Estimates from a network trained on simulations for known or invented materials.

[ML-r2SCAN] cubic TiZn3 intermetallic (Pm-3m): lowest plasmon frequency = 14.3 eV
[ML-r²SCAN + spin-orbit coupling] monoclinic Ge2H6MgO6 (P21/c): r2SCAN band gap with spin-orbit coupling = 4.88 eV